## K2TiSi6O15 (Cc)
ML-DFT (r2SCAN) results
hole effective mass: 7.9 m₀

## KBa2Si3As2P4 (#2)
ML-r2SCAN+rVV10 results
hole effective mass: 0.93 m₀

## RaSrNBr (#1)
ML-r2SCAN+rVV10 results
hole effective mass: 7.3 m₀

## K4Pa2S6·4H2O (#64)
ML-DFT (r2SCAN) results
hole effective mass: 11.5 m₀

## C30H38O12 (#2)
ML-r2SCAN+rVV10 results
hole effective mass: 10.7 m₀

## Ca2HfSnN4 (#12)
ML-r2SCAN+rVV10 results
hole effective mass: 0.81 m₀

## Sr2MgSi2O7 (strontium magnesium disilicate) (#113)
ML-DFT (r2SCAN) results
hole effective mass: 5.4 m₀

## GaSbO4 (gallium antimonate) (#109)
ML-DFT (r2SCAN) results
hole effective mass: 1.61 m₀

## C4H6N11RbO2 (C2/c)
ML-r2SCAN+rVV10 results
hole effective mass: 11.7 m₀

## Sr2Al2O5 (#8)
ML-r2SCAN+U results
hole effective mass: 2.52 m₀

## TlAlSiO4 (#62)
ML-DFT (r2SCAN) results
hole effective mass: 2.88 m₀

## Ra8Li8Cr3RhF48 (#2)
ML-r2SCAN+U results
hole effective mass: 16.0 m₀

## PtS (platinum(II) sulfide) (#139)
ML-r2SCAN+rVV10 results
hole effective mass: 0.79 m₀

## (ClO2)BiF6 (P2/c)
ML-r2SCAN+rVV10 results
hole effective mass: 12.3 m₀

## Cd2GeO4 (cadmium orthogermanate) (#62)
ML-r2SCAN+rVV10, averaged at 300 K results
direction-averaged hole mass: 2.35 m₀

## C10H8O8Ru (#15)
ML-r2SCAN+rVV10 results
hole effective mass: 10.3 m₀